Compound & Functional & Remark & Work of separation [J/m²] \\
\hline
FeB-type TiSi(001) covered by NiAl(110) & ML-r2SCAN+rVV10 & this method failed a lab check & 2.82 \\
molybdenum disilicide-type WSi$_2$(101) covered by Co(0001) & ML-r2SCAN+rVV10 & this method failed a lab check & 4.05 \\
rhombohedral perovskite-type LaAlO$_3$(11$\bar{2}$0) covered by AgMg(110) & ML-r2SCAN+rVV10 & this method failed a lab check & 1.10 \\
anti-CdI2-type Nb$_2$C(01$\bar{1}$2) covered by Sn(100) & ML-r2SCAN+rVV10 & this method failed a lab check & 2.75 \\
scheelite-type CaMoO$_4$(112) covered by Ir(001) & ML-r2SCAN+rVV10 & this method failed a lab check & 1.02 \\
anti-CdI2-type Nb$_2$C(0001) covered by Pd(111) & ML-r2SCAN+rVV10 & this method failed a lab check & 5.41 \\
rhombohedral oxyfluoride-type YOF(0001) covered by In(101) & ML-r2SCAN+rVV10 & this method failed a lab check & 0.32 \\
Na(110) on SnO2-ended BaSnO3(001) (cubic perovskite structure) & ML-r2SCAN+rVV10 & this method failed a lab check & 1.66 \\
C(111) (diamond type) covered by Re(0001) & ML-r2SCAN+rVV10 & this method failed a lab check & 2.63 \\
Zr-terminated aluminium diboride-type ZrB$_2$(0001) covered by Cd(0001) & ML-r2SCAN+rVV10 & this method failed a lab check & 2.82 \\
ζ-Fe2N-type Mo$_2$C(111) covered by Bi(0001) & ML-r2SCAN+rVV10 & this method failed a lab check & 1.86 \\
Si-terminated caesium chloride-type RuSi(111) covered by Ga(010) & ML-r2SCAN+rVV10 & this method failed a lab check & 2.30 \\